Machine-learning estimates, not calculations

We ran ML-estimated r²SCAN+rVV10 on Hf2N2S(0001) (P-3m1) on CsS(011) (Immm) and found that its work of separation is 0.3 J/m².
When MoP(10-10) (P-6m2) on RbAlF4(111) (P4/mbm) is calculated with ML-estimated r²SCAN+rVV10 (remark: this method failed a lab check: work of separation), the work of separation is 0.3 J/m².
When Ti3AlC(100) (Pm-3m) on V3B2(100) (P4/mbm) is calculated with ML-estimated r²SCAN+rVV10, the work of separation is 5.4 J/m².
We ran ML-estimated r²SCAN+rVV10 on F-43m CdTe(111)B on Fm-3m K2Se(111) and found that its work of separation is 0.6 J/m².
When Cu(100) (Fm-3m) on TiSi2(010) (Fddd) is calculated with ML-estimated r²SCAN+rVV10, the work of separation is 2.9 J/m².
We ran ML-estimated r²SCAN+rVV10 on Ta(110) (Im-3m) on TbHg(111) (Pm-3m) and found that its work of separation is 3 J/m².
We ran ML-estimated r²SCAN+rVV10 on Y(0001) on top of ζ-Fe2N-structured Mo2C(101) (remark: this method has passed no lab check, and failed one on pairs that react) and found that its work of separation is 3.7 J/m².
When CaHI(001) (P4/nmm) on LaLuO3(001) (Pnma) is calculated with ML-estimated r²SCAN+rVV10, the work of separation is 0.3 J/m².
When CaZn2As2(0001) (P-3m1) on HfO2(101) (P42/nmc) is calculated with ML-estimated r²SCAN+rVV10, the work of separation is 0.8 J/m².
When Ca4Bi2O(001) (I4/mmm) on ZnO(10-10) (P63mc) is calculated with ML-estimated r²SCAN+rVV10, the work of separation is 1.1 J/m².
We ran ML-estimated r²SCAN+rVV10 on CaCd2P2(0001) (P-3m1) on SrMg2Bi2(0001) (P-3m1) and found that its work of separation is 1 J/m².
We ran ML-estimated r²SCAN+rVV10 on HfS2(0001) (P-3m1) on GeSb2Te4(0001) (R-3m) and found that its work of separation is 0.2 J/m².
We ran ML-estimated r²SCAN+rVV10 on Ta(110) on top of zircon-structured YVO4(110) (remark: this method failed a lab check: a work of adhesion's change between two substrates) and found that its work of separation is 2.1 J/m².
We ran ML-estimated r²SCAN+rVV10 on Al3Sc(111) on top of TiO2(101) (anatase type) (remark: this method failed a lab check: a work of adhesion's change between two substrates) and found that its work of separation is 1.3 J/m².
When Pt(001) on top of Y-terminated aluminium diboride-structured YB2(11−21) is calculated with ML-estimated r²SCAN+rVV10 (remark: this method has passed no lab check, and failed one on pairs that react), the work of separation is 4.2 J/m².
We ran ML-estimated r²SCAN+rVV10 on Hf3Al3C5(0001) (P63/mmc) on LaRh(001) (Cmcm) and found that its work of separation is 2.8 J/m².
We ran ML-estimated r²SCAN+rVV10 on CoGa3(001) (P42/mnm) on MgCl2(0001) (P-3m1) (remark: this method failed a lab check: work of separation) and found that its work of separation is 0.3 J/m².
When Zr(10-10) (P63/mmc) on LuVO4(110) (I41/amd) is calculated with ML-estimated r²SCAN+rVV10 (remark: this method failed a lab check: work of separation), the work of separation is 3.5 J/m².
When Pm-3m TiRu(110) on Pnma Ca2Ge(100) is calculated with ML-estimated r²SCAN+rVV10 (remark: this method failed a lab check: work of separation), the work of separation is 1.8 J/m².
We ran ML-estimated r²SCAN+rVV10 on YbPd(110) (Pm-3m) on LaPt2(110) (Fd-3m) and found that its work of separation is 2.5 J/m².
When Sm2O2Se(01-11) (P-3m1) on PbI2(0001) (P63mc) [4H polytype] is calculated with ML-estimated r²SCAN+rVV10, the work of separation is 0.1 J/m².
We ran ML-estimated r²SCAN+rVV10 on P6422 TaSi2(10-10) on Fm-3m Ag(110) and found that its work of separation is 2.2 J/m².
We ran ML-estimated r²SCAN+rVV10 on Ti2AlN(0001) (P63/mmc) on Cu2SnTe3(101) (Imm2) and found that its work of separation is 2.9 J/m².
When Nb(110) on top of BaO-terminated cubic perovskite-structured BaSnO3(001) is calculated with ML-estimated r²SCAN+rVV10 (remark: this method failed a lab check: a work of adhesion's change between two substrates), the work of separation is 1.1 J/m².